| compound | space group | theory | result |
|---|---|---|---|
| RaHgF4 | Pm, monoclinic | ML-DFT-r2SCAN | hole effective mass mh* 4.7 m₀ |
| Sr3InCo2SiO9 | R-3c, rhombohedral | ML-r2SCAN+U | hole effective mass mh* 6.8 m₀ |
| Y2MnS4 | Cmc21 | ML-DFT-r2SCAN | hole effective mass mh* 3.18 m₀ |
| CaPtPoO6 | C2, monoclinic | ML-DFT-r2SCAN | hole effective mass mh* 4.4 m₀ |
| BaFe2(TeO3)4 | P2/c, monoclinic | ML-r2SCAN+U | hole effective mass mh* 4.1 m₀ |
| KTlGe2P2Se9 | C2/m, monoclinic | ML-HSE06 with spin-orbit coupling where it matters, averaged at 300 K, over all directions | HSE06 mean hole effective mass mh* 1.60 m₀ |
| K4TbY3S2O6 | R-3m, rhombohedral | ML-DFT-r2SCAN | hole effective mass mh* 1.52 m₀ |
| Li2K2CdAs2 | R-3m, rhombohedral | ML-r2SCAN+rVV10 | hole effective mass mh* 1.10 m₀ |
| Au2Sn2Se3S | C2, monoclinic | ML-r2SCAN+rVV10 | hole effective mass mh* 0.70 m₀ |
| C15H14O2 | P-1, triclinic | ML-r2SCAN+U | hole effective mass mh* 8.9 m₀ |
| Rb5Li5V2Se8F4 | P21/c, monoclinic | ML-DFT-r2SCAN | hole effective mass mh* 2.88 m₀ |
| Rb2ZnSiSnS8 | C2, monoclinic | ML-DFT-r2SCAN | hole effective mass mh* 4.4 m₀ |
| Rb8Ti3TlI9Br12 | P4/mmm | ML-r2SCAN+rVV10 | hole effective mass mh* 1.08 m₀ |
| Li9CrN5 | P-1 | ML-DFT-r2SCAN | hole effective mass mh* 3.00 m₀ |
| SrB2Se4 | I422, tetragonal | ML-r2SCAN, averaged at 300 K, over all directions | average effective mass of holes 0.79 m₀ |
| MgZrN2 | R-3m, rhombohedral | ML-DFT-r2SCAN | hole effective mass mh* 0.79 m₀ |